Estimated by a model fitted to DFT

| formula | functional | work of separation W_sep [J/m2] |
|---|---|---|
| R-3m RbHoS2(0001) on Pm-3m BaSnO3(100) | ML-estimated r2SCAN+rVV10 | 0.52 |